Estimates for ideal, clean interfaces

hexagonal Sr (10-10)/hexagonal Ho (0001) stack by surrogate r²SCAN+rVV10 -> work of separation 1.43 J/m²
cubic TiRu (110)/cubic PbS (110) stack by surrogate r²SCAN+rVV10 (remark: this method failed a lab check: work of separation) -> work of separation 2.45 J/m²
cubic ZrO2 (111)/tetragonal ZnGeAs2 (110) stack by surrogate r²SCAN+rVV10 -> work of separation 0.56 J/m²
monoclinic MoO2 (010)/Ruddlesden-Popper Ca3Ti2O7 (110) stack by surrogate r²SCAN+rVV10 (remark: this method failed a lab check: work of separation) -> work of separation 0.9 J/m²
Fddd TiSi2(010) on Pmc21 ScAlN2(100) [wurtzite (11-20)] by surrogate r²SCAN+rVV10 (remark: this method failed a lab check: work of separation) -> work of separation 1.95 J/m²
tetragonal La2O2Te (103)/cubic GeTe (110) stack by surrogate r²SCAN+rVV10 -> work of separation 0.54 J/m²
TiSi2 (111) [Fddd]/hexagonal Ru (10-11) stack by surrogate r²SCAN+rVV10 -> work of separation 4.77 J/m²
cubic ScS (100)/SiO2 (001) [P41212] stack by surrogate r²SCAN+rVV10 (remark: this method failed a lab check: work of separation) -> work of separation 2.03 J/m²
Pm-3m RuAl(111) on P6222 NbGe2(10-11) by surrogate r²SCAN+rVV10 -> work of separation 4.71 J/m²
Ir (111)–TiAl-terminated Ti3AlN (111) interface by surrogate r²SCAN+rVV10 (remark: this method has passed no lab check, and failed one on pairs that react) -> work of separation 5.98 J/m²
cubic LaPb3 (110)/cubic SiGe (110) stack by surrogate r²SCAN+rVV10 (remark: this method failed a lab check: work of separation) -> work of separation 1.65 J/m²
tetragonal Ni3P (100)/rhombohedral LaCuO3 (01-12) stack by surrogate r²SCAN+rVV10 -> work of separation 3.14 J/m²